Estimates, from a fitted model

Columns: ML-estimated total thermal conductivity [W/(m K)]; ML-estimated average volume per atom [Å³]; ML-estimated characteristic Debye temperature [kelvins]
Zr0.86Ti0.14CoSb = 11.3, 18.4, 390
Li3GaO3 = 6.2, 9.6, 630
BaCuSbS3F = 0.65, 23, 230
Sr2CeRuO6 (No. 225) = 2.60, 14.0, 380
CuAsS2 = 1.79, 19.1, 300
K2Ca2Ag3Sb3 = 1.08, 28, 200
ZnSiAs0.68P1.32 = 11.9, 19.8, 410
CrI (No. 216) = 2.08, 29, 150